{"formula": "a-SiO₂/a-HfO₂ interface with MoO_x interlayer (Mo dose 10.9×10¹⁴ cm⁻²)", "xc": "ML-DFT-r2SCAN", "remark": "a learned potential made the glass; this method failed a lab check; the HfO2 is largely crystalline", "Vth change [V]": -0.245}
{"formula": "amorphous SiO₂/HfO₂ gate stack with 75% Y–25% Ce oxide dipole layer", "xc": "ML-DFT-r2SCAN", "remark": "a learned potential made the glass; this method failed a lab check; the HfO2 is largely crystalline", "Vth change [V]": -0.442}
{"formula": "amorphous SiO2/HfO2 with an oxide layer of 75% P and 25% B", "xc": "ML-DFT-r2SCAN", "remark": "a learned potential made the glass; this method failed a lab check; the HfO2 is largely crystalline", "Vth change [V]": -0.428}
{"formula": "amorphous SiO2/HfO2 with an oxide layer of 75% Ta and 25% Pr", "xc": "ML-DFT-r2SCAN", "remark": "a learned potential made the glass; this method failed a lab check; the HfO2 is largely crystalline", "Vth change [V]": -0.241}
{"formula": "amorphous SiO₂/HfO₂ gate stack with 50% B–50% Ra oxide dipole layer", "xc": "ML-DFT-r2SCAN", "remark": "a learned potential made the glass; this method failed a lab check; the HfO2 is largely crystalline", "Vth change [V]": -0.931}
{"formula": "amorphous SiO2/HfO2 with an oxide layer of 75% Zr and 25% Te", "xc": "ML-DFT-r2SCAN", "remark": "a learned potential made the glass; this method failed a lab check; the HfO2 is largely crystalline", "Vth change [V]": -0.308}
{"formula": "amorphous SiO₂/HfO₂ gate stack with 50% Sc–50% Y oxide dipole layer", "xc": "ML-DFT-r2SCAN", "remark": "a learned potential made the glass; this method failed a lab check; the HfO2 is largely crystalline", "Vth change [V]": -0.261}
{"formula": "amorphous SiO₂/HfO₂ gate stack with 50% B–50% Ge oxide dipole layer", "xc": "ML-DFT-r2SCAN", "remark": "a learned potential made the glass; this method failed a lab check; the HfO2 is largely crystalline", "Vth change [V]": -0.146}
{"formula": "amorphous SiO₂/HfO₂ gate stack with 75% B–25% Dy oxide dipole layer", "xc": "ML-DFT-r2SCAN", "remark": "a learned potential made the glass; this method failed a lab check; the HfO2 is largely crystalline", "Vth change [V]": -0.230}
{"formula": "amorphous SiO₂/HfO₂ gate stack with 75% In–25% Sc oxide dipole layer", "xc": "ML-DFT-r2SCAN", "remark": "a learned potential made the glass; this method failed a lab check; the HfO2 is largely crystalline", "Vth change [V]": -0.135}
{"formula": "amorphous SiO2/HfO2 with an oxide layer of 75% Be and 25% Pr", "xc": "ML-DFT-r2SCAN", "remark": "a learned potential made the glass; this method failed a lab check; the HfO2 is largely crystalline", "Vth change [V]": -0.154}
{"formula": "amorphous SiO₂/HfO₂ gate stack with 50% Sr–50% Ta oxide dipole layer", "xc": "ML-DFT-r2SCAN", "remark": "a learned potential made the glass; this method failed a lab check; the HfO2 is largely crystalline", "Vth change [V]": -0.639}
{"formula": "amorphous SiO₂/HfO₂ gate stack with 75% Sr–25% Sm oxide dipole layer", "xc": "ML-DFT-r2SCAN", "remark": "a learned potential made the glass; this method failed a lab check; the HfO2 is largely crystalline", "Vth change [V]": -1.026}
{"formula": "amorphous SiO₂/HfO₂ gate stack with 75% Ca–25% Ba oxide dipole layer", "xc": "ML-DFT-r2SCAN", "remark": "a learned potential made the glass; this method failed a lab check; the HfO2 is largely crystalline", "Vth change [V]": -1.045}
{"formula": "amorphous SiO2/HfO2 with an oxide layer of 75% Y and 25% Nb", "xc": "ML-DFT-r2SCAN", "remark": "a learned potential made the glass; this method failed a lab check; the HfO2 is largely crystalline", "Vth change [V]": -0.284}
{"formula": "amorphous SiO₂/HfO₂ gate stack with 75% Ta–25% Te oxide dipole layer", "xc": "ML-DFT-r2SCAN", "remark": "a learned potential made the glass; this method failed a lab check; the HfO2 is largely crystalline", "Vth change [V]": -0.527}
{"formula": "amorphous SiO₂/HfO₂ gate stack with 75% Ge–25% Sm oxide dipole layer", "xc": "ML-DFT-r2SCAN", "remark": "a learned potential made the glass; this method failed a lab check; the HfO2 is largely crystalline", "Vth change [V]": -0.169}
{"formula": "amorphous SiO₂/HfO₂ gate stack with 75% Na–25% P oxide dipole layer", "xc": "ML-DFT-r2SCAN", "remark": "a learned potential made the glass; this method failed a lab check; the HfO2 is largely crystalline", "Vth change [V]": -1.279}
{"formula": "a-SiO₂/a-HfO₂ interface with TiO_x interlayer (Ti dose 3.6×10¹⁴ cm⁻²)", "xc": "ML-DFT-r2SCAN", "remark": "a learned potential made the glass; this method failed a lab check; the HfO2 is largely crystalline", "Vth change [V]": -0.090}
{"formula": "amorphous SiO₂/HfO₂ gate stack with 50% Al–50% Nd oxide dipole layer", "xc": "ML-DFT-r2SCAN", "remark": "a learned potential made the glass; this method failed a lab check; the HfO2 is largely crystalline", "Vth change [V]": -0.307}
{"formula": "amorphous SiO₂/HfO₂ gate stack with 75% Sm–25% Lu oxide dipole layer", "xc": "ML-DFT-r2SCAN", "remark": "a learned potential made the glass; this method failed a lab check; the HfO2 is largely crystalline", "Vth change [V]": -0.431}
{"formula": "amorphous SiO2/HfO2 with an oxide layer of 50% Ba and 50% Eu", "xc": "ML-DFT-r2SCAN", "remark": "a learned potential made the glass; this method failed a lab check; the HfO2 is largely crystalline", "Vth change [V]": -0.968}
{"formula": "amorphous SiO₂/HfO₂ gate stack with 50% Mg–50% Zr oxide dipole layer", "xc": "ML-DFT-r2SCAN", "remark": "a learned potential made the glass; this method failed a lab check; the HfO2 is largely crystalline", "Vth change [V]": -0.186}
{"formula": "amorphous SiO₂/HfO₂ gate stack with 75% Ge–25% Tc oxide dipole layer", "xc": "ML-DFT-r2SCAN", "remark": "a learned potential made the glass; this method failed a lab check; the HfO2 is largely crystalline", "Vth change [V]": -0.177}